amorphous As₁₁S₅₇Sb₂₅Se₇ | ML-r2SCAN+rVV10 (remark: a learned potential made the glass) | mass density: 3.8 g/cm^3
Pd-doped Ta at 900 K | ML-r²SCAN | ΔG_seg at grain boundaries: -0.5 eV
amorphous Zr₀.₈₂Ti₀.₁₈O₂ | ML-r2SCAN with HSE06's shift (remark: a learned potential made the glass; this method failed a lab check) | estimated Tauc-plot optical bandgap: 4.4 eV
Ti12NbCr3B4 [P-3m1] | ML-r²SCAN | formation energy per atom: -0.2 eV atom⁻¹